These calculated values have been blurred a little, so none is exact

Al2O3 (R-3c), Br interstitial [-1], corundum / approximate HSE06 / migration barrier (in all three dimensions): 1.67 eV
wurtzite GaN (P63mc), B on Ga's site next to Ca on Ga's site / approximate HSE06 / binding energy (positive if they attract) (between neutral defects): 0.56 eV
3C-SiC, 1NN complex of the N-on-C substitution with a vacancy left by a missing Si atom / approximate HSE06 (remark: v_Si can rearrange into a lower defect) / defect-pair binding energy for N_C(+1) + v_Si(0) → N_C–v_Si(+1): 0.27 eV
monoclinic HfO2, complex of substitutional Ca on the Hf site and Lu occupying one Hf site at nearest-neighbour separation / approximate HSE06 (remark: the host may rearrange around Ca_Hf–Lu_Hf(0); the host may rearrange around Ca_Hf–Lu_Hf(-1)) / 0/-1 level, VBM-referenced: 1.12 eV
wurtzite AlN (P63mc), nearest-neighbour pair of substitutional C on the N site and substitutional Zn on the Al site / approximate HSE06 (remark: C_N–Zn_Al(+4) can rearrange into a lower defect; C_N–Zn_Al(+4) may not be converged; C_N(+4) may not be converged) / stabilization energy of the pair in C_N(+4) + Zn_Al(0) → C_N–Zn_Al(+4): 3.5 eV
β-Si3N4, first-neighbour pair formed by C occupying one Si site and Ti substituting for Si / approximate HSE06 / neutral-state association energy: 0.2 eV
HfZrO4 (Pc), nearest-neighbor pair of N substituting for O and C in place of one O atom, an ordered alloy / approximate HSE06 (remark: a level of C_O–N_O may be missing) / binding energy of the pair in charge state -1: 1.14 eV
ZrO2 (P21/c), +2 state of Be in interstitial configuration, monoclinic / approximate r2SCAN / rate-limiting migration barrier (along [0 0 1]): 1.04 eV